Task: estimate the ML-r2SCAN meta-GGA result for Ho8Te in P-62m, hexagonal.
Answer: unscreened plasma energy of the conduction electrons 2.19 eV

Task: estimate the ML-r2SCAN meta-GGA result for RhZn8Ge2 in C2/m, monoclinic.
Answer: A^U 2.24

Task: estimate the ML-r2SCAN+rVV10 result for ZrCaSb2 in R-3m, rhombohedral.
Answer: lowest principal unscreened plasma frequency 2.18 eV

Task: estimate the ML-r2SCAN meta-GGA result for Pb2Zr2Mg in P4/mbm, tetragonal.
Answer: R(450 nm) 48.2 %

Task: estimate the ML-r2SCAN meta-GGA result for CoFeTi2Si in P-6, hexagonal.
Answer: ε2^inter(1.5 eV) 29.9

Q: What does ML-r2SCAN+rVV10 give for Fe2Mn2Pb3Ag5Rb7Se14 in C2, monoclinic?
A: The largest local moment is 4.1 Bohr magnetons.

Q: What does ML-r2SCAN+rVV10 with HSE06 band edges give for I-42m Ag2BaGeS4(001) on R-3 CaSnF6(01-12)?
A: The conduction band offset of the film with respect to the substrate is -0.31 eV.

Q: What does ML-r2SCAN meta-GGA give for SnGeSe4 in P4122?
A: The linear pressure coefficient of Eg is -30 meV/GPa.